Estimates for ideal, clean interfaces

Calculations on a Zr2Ni(110)/LaZn5(0001) stack with ML-estimated r2SCAN+rVV10 yield a work of interfacial separation of 3.6 J/m².
With ML-estimated r2SCAN+rVV10, we obtain for a Ba2Nb5O9(001)/Ti3AlC(100) stack a work of interfacial separation of 3.5 J/m².
Calculations on a NaScO2(0001)/K2Se(110) stack with ML-estimated r2SCAN+rVV10 yield a work of interfacial separation of 0.8 J/m².
Calculations on a Pt2B(0001)/orthorhombic BaTiO3(010) stack with ML-estimated r2SCAN+rVV10 (remark: this method failed a lab check: work of separation) yield a work of interfacial separation of 1.3 J/m².
With ML-estimated r2SCAN+rVV10, we obtain for an In2Ge2O7(110)/GdTaO4(010) stack a work of interfacial separation of 2.2 J/m².
With ML-estimated r2SCAN+rVV10, we obtain for a TiIr3(100)/VIr3(100) stack a work of interfacial separation of 8.1 J/m².
With ML-estimated r2SCAN+rVV10, we obtain for a VB(111)/HfSi(210) stack a work of interfacial separation of 3.5 J/m².
With ML-estimated r2SCAN+rVV10, we obtain for Fm-3m ThO2(110) on Pnma GeSe(001) a work of interfacial separation of 0.8 J/m².
With ML-estimated r2SCAN+rVV10, we obtain for a MoN(11-20)/Sc2C(0001) stack a work of interfacial separation of 3.7 J/m².
With ML-estimated r2SCAN+rVV10, we obtain for an Y2C(0001)/SrTl(111) stack a work of interfacial separation of 1.6 J/m².
Calculations on a Li(100)/CoSi(100) stack with ML-estimated r2SCAN+rVV10 yield a work of interfacial separation of 2.1 J/m².
Calculations on K(110)/corundum-type Al2O3(01−12) with ML-estimated r2SCAN+rVV10 (remark: this method failed a lab check: a work of adhesion's change between two substrates) yield a work of separation (WoS) of 0.5 J/m².
Calculations on Fm-3m HgPo(100) on I41/amd WB(001) with ML-estimated r2SCAN+rVV10 yield a work of interfacial separation of 1.7 J/m².
With ML-estimated r2SCAN+rVV10, we obtain for P21/m ZrTe3(10-1) on Fd-3m LaRu2(100) a work of interfacial separation of 2.6 J/m².
Calculations on a Sr2Ru3O10(100)/MoSe2(0001) stack with ML-estimated r2SCAN+rVV10 (remark: this method failed a lab check: work of separation) yield a work of interfacial separation of 0.4 J/m².
With ML-estimated r2SCAN+rVV10, we obtain for a Lu(0001)/Cu2O(110) stack (remark: this method failed a lab check: work of separation) a work of interfacial separation of 3.3 J/m².